Estimated by a model fitted to DFT

| Compound | Method | Remark | W_sep [J m⁻²] |
|---|---|---|---|
| CuAu(101) on Si3N4(10−10) (β-silicon nitride structure) | ML-estimated r2SCAN+rVV10 | this method failed its lab check | 1.49 |
| tetragonal LiOH(001) on orthorhombic ZnO2H2(001) | ML-estimated r2SCAN+rVV10 | - | 0.73 |
| Ni(111) on LiYF4(101) (scheelite structure) | ML-estimated r2SCAN+rVV10 | this method failed a lab check: a work of adhesion's change between two substrates | 0.54 |
| cubic TbZn(110) on cubic Cu(100) | ML-estimated r2SCAN+rVV10 | - | 2.77 |
| P42/mnm TiO2(100) on P21/m ZrSe3(001) | ML-estimated r2SCAN+rVV10 | - | 0.23 |
| Ti(0001)/zinc blende-type SiC(110) interface | ML-estimated r2SCAN+rVV10 | this method failed its lab check | 4.68 |
| orthorhombic Pt2Ge3(100) on cubic YPt3(100) | ML-estimated r2SCAN+rVV10 | - | 3.97 |
| hexagonal Mn5Ge3(10-10) on monoclinic Cu6Sn5(100) | ML-estimated r2SCAN+rVV10 | - | 1.94 |
| tetragonal Pa(110) on hexagonal Hf5Ge3(0001) | ML-estimated r2SCAN+rVV10 | - | 3.31 |
| tetragonal TiAl3(001) on tetragonal Cu2S(101) | ML-estimated r2SCAN+rVV10 | this method failed a lab check: work of separation | 2.6 |
| cubic VFeSb(100) on tetragonal LaOF(100) | ML-estimated r2SCAN+rVV10 | - | 1.33 |
| R-3m LiPb(11-20) on P4/mbm Mo3B2(110) | ML-estimated r2SCAN+rVV10 | - | 2.43 |
| Cd(0001) on SnO2-ended BaSnO3(001) (cubic perovskite structure) | ML-estimated r2SCAN+rVV10 | this method failed a lab check: a work of adhesion's change between two substrates | 1.03 |
| orthorhombic BaPd(111) on hexagonal Hf(10-10) | ML-estimated r2SCAN+rVV10 | - | 2.34 |
| cubic LiI(100) on tetragonal MgSb2O6(100) | ML-estimated r2SCAN+rVV10 | - | 0.47 |
| cubic LuIr2(110) on cubic TiRe(100) | ML-estimated r2SCAN+rVV10 | - | 5.5 |
| cubic GaSb(100) on tetragonal KGa3(112) | ML-estimated r2SCAN+rVV10 | - | 1.17 |
| I4/mcm Ta2Ni(211) on Fd-3m Si(111) | ML-estimated r2SCAN+rVV10 | this method failed a lab check: work of separation | 4.44 |
| tetragonal BaCu2O2(001) on monoclinic ZnAs2(100) | ML-estimated r2SCAN+rVV10 | - | 0.92 |
| R-3m PtCoO2(0001) on P4/mmm FeNi(001) | ML-estimated r2SCAN+rVV10 | - | 6.48 |
| hexagonal InN(11-20) on cubic TaRuSb(110) | ML-estimated r2SCAN+rVV10 | - | 2.43 |
| orthorhombic Ni2Si(001) on cubic NbIr3(111) | ML-estimated r2SCAN+rVV10 | - | 4.55 |
| orthorhombic K2PtS2(011) on hexagonal CuI(10-10) | ML-estimated r2SCAN+rVV10 | - | 0.29 |
| Rh(111)/β-silicon nitride-type Si3N4(10−10) interface | ML-estimated r2SCAN+rVV10 | this method failed its lab check | 2.75 |
| P42/mnm MoO2(100) on Pm-3n W(110) | ML-estimated r2SCAN+rVV10 | - | 3.2 |
| I4/mmm WSi2(001) on C2/c Pd5B2(201) | ML-estimated r2SCAN+rVV10 | - | 3.65 |
| cubic Tl2PtCl6(100) on tetragonal Zr3GeO8(001) | ML-estimated r2SCAN+rVV10 | - | 0.26 |
| P-6m2 MoC(10-10) on Pm-3m HoHg(100) | ML-estimated r2SCAN+rVV10 | - | 3.88 |
| I4/mcm Mo2B(001) on Pm-3m ZrIr3(100) | ML-estimated r2SCAN+rVV10 | - | 6.76 |
| orthorhombic ZrSi(010) on tetragonal NdOCl(001) | ML-estimated r2SCAN+rVV10 | this method failed a lab check: work of separation | 0.28 |
| hexagonal MoC(10-10) on cubic CeO2(111) | ML-estimated r2SCAN+rVV10 | this method failed a lab check: work of separation | 1.48 |
| Pnma SrGd2O4(001) on Pa-3 MgTe2(110) | ML-estimated r2SCAN+rVV10 | - | 0.67 |